Task: estimate the ML-r2SCAN result for a neutral oxygen vacancy defect (Va_{O}) in rhombohedral PtVBa2O6 (R-3, #148) (O-rich growth conditions).
Answer: defect formation energy 2.50 eV

Q: What does ML-r2SCAN+rVV10 give for a neutral thallium vacancy defect (VTl) in monoclinic cesium tetrabromothallate (CsTlBr4) (P2_1/c, #14) (Tl-rich growth conditions)?
A: The defect formation energy is 3.42 eV.

Task: estimate the ML-r2SCAN result for a neutral nitrogen vacancy defect (VN) in orthorhombic Zr3AlN5 (Cmcm, #63) (N-rich growth conditions).
Answer: defect formation energy 2.15 eV

Task: estimate the ML-r2SCAN result for a neutral iridium vacancy defect (VIr) in hexagonal Ir6Ge5Si2 (P-62m, #189) (Ir-rich growth conditions).
Answer: defect formation energy 1.06 eV